Surrogate-model predictions for real and hypothetical materials (not calculations):

| compound | symmetry | method | C33 [GPa] |
|---|---|---|---|
| Ca3Ag4Ga2 | C2/m | ML-r2SCAN | 78 |
| CaMnSbO6 | P312, no. 149 | ML-r2SCAN+U | 108 |
| Sc4Cu2Sb3Te3Se2 | P-3m1, no. 164 | ML-r2SCAN+rVV10 | 61 |
| CoNi7 | P3m1 | ML-r2SCAN | 397 |
| C8H18P2S | P-1, no. 2 | ML-r2SCAN+rVV10 | 18 |
| Fe7CoIr24 | I4/mmm, no. 139 | ML-r2SCAN | 471 |
| Mg2La3Sb | Cmmm, no. 65 | ML-r2SCAN | 58 |
| Nd3MgGaS7 | Aem2, no. 39 | ML-r2SCAN | 95 |
| ScSe12B6 | R-3m, no. 166 | ML-r2SCAN | 44 |
| Nd2Ge2PdRu | C2/m, no. 12 | ML-r2SCAN | 151 |
| C10H12NiNO7P | P-1, no. 2 | ML-r2SCAN+rVV10 | 44 |
| SnTa2O6 | C2/m, no. 12 | ML-r2SCAN | 134 |
| Nb2Zr3Mo4 | P-3m1, no. 164 | ML-r2SCAN | 241 |
| CuCaV4O12 | C2, no. 5 | ML-r2SCAN+U | 112 |
| Zr10H16CoO10 | Pmmm, no. 47 | ML-r2SCAN+U+rVV10 | 228 |
| RhMoTeSe3 | P3, no. 143 | ML-r2SCAN+rVV10 | 36 |